Surrogate-model predictions

ML-predicted HSE predicts that Mg at the Ti position paired with Fe at the Ti position in rutile (titania) has a binding energy (positive if they attract) (Fe_Ti(+1) + Mg_Ti(0) → Fe_Ti–Mg_Ti(+1)) of 0.37 eV.

ML-predicted HSE predicts that a vanadium interstitial paired with La at the Sc position in bixbyite scandium(III) oxide has a binding energy (positive if they attract) (La_Sc(0) + vanadium_i(-1) → La_Sc–vanadium_i(-1)) of 0.46 eV.

ML-predicted HSE gives Na at the Ga position paired with Hf at the Ga position in wurtzite gallium(III) nitride [P63mc, #186] a binding energy (positive if they attract) (Hf_Ga(+1) + Na_Ga(-2) → Hf_Ga–Na_Ga(-1)) of 1.09 eV.

ML-predicted HSE predicts that Mg at the Ga position paired with Br at the As position in zinc-blende gallium(III) arsenide has a binding energy (positive if they attract) (between neutral defects) of 1.82 eV.

surrogate HSE gives a Ni interstitial paired with Mg at the Ga position in CuAu-I ordered InGaAs2 (ordered mixed crystal) a binding energy (positive if they attract) (Mg_Ga(-1) + Ni_i(+2) → Mg_Ga–Ni_i(+1)) of 0.8 eV.

estimated HSE predicts that a H interstitial paired with Al at the Cu position in cuprite dicopper oxide has a binding energy (positive if they attract) (between neutral defects) of 0.18 eV.

surrogate HSE predicts that Zn at the Zr position paired with K at the Zr position in monoclinic zirconium oxide has a binding energy (positive if they attract) (Fermi level at mid-gap) of -0.48 eV.

ML-HSE predicts that Ga at the Mo position paired with Be at the Mo position in 2H-molybdenum(IV) sulfide has a binding energy (positive if they attract) (between neutral defects) of 0.82 eV.

surrogate HSE gives a Mn interstitial paired with a Co interstitial in magnesia (MgO) [Fm-3m, #225] a binding energy (positive if they attract) (Fermi level at the conduction band's bottom) of 0.47 eV.

ML-estimated HSE predicts that Nb at the Ga position paired with La at the Ga position in zinc-blende gallium(III) phosphide [F-43m, #216] has a binding energy (positive if they attract) (La_Ga(0) + Nb_Ga(0) → La_Ga–Nb_Ga(0)) of 0.17 eV.

surrogate HSE gives O at the S position paired with Na at the Zn position in zinc-blende ZnS a binding energy (positive if they attract) (Na_Zn(-1) + O_S(0) → Na_Zn–O_S(-1)) of 0.79 eV.

ML-estimated HSE predicts that Si at the Sn position paired with In at the Sn position in rutile stannic oxide has a binding energy (positive if they attract) (between neutral defects) of 0.72 eV.

surrogate HSE predicts that Ag on Si's site next to interstitial vanadium (V, which isn't a vacancy) in diamond cubic Si [Fd-3m] has a binding energy (positive if they attract) (Ag_Si(-1) + vanadium_i(0) → Ag_Si–vanadium_i(-1)) of 1.91 eV.

ML-predicted HSE predicts that a Na interstitial paired with B at the Si position in sinoite (disilicon dinitride oxide) has a binding energy (positive if they attract) (Fermi level at the valence band's top) of 0.31 eV.

surrogate HSE predicts that a C interstitial paired with Mo at the B position in hexagonal boron nitride has a binding energy (positive if they attract) (Mo_B(+1) + C_i(+1) → Mo_B–C_i(+2)) of 1.2 eV.

surrogate HSE gives Sn at the Si position paired with Be at the Ge position in zinc-blende SiGe (ordered mixed crystal) a binding energy (positive if they attract) (between neutral defects) of 0.18 eV.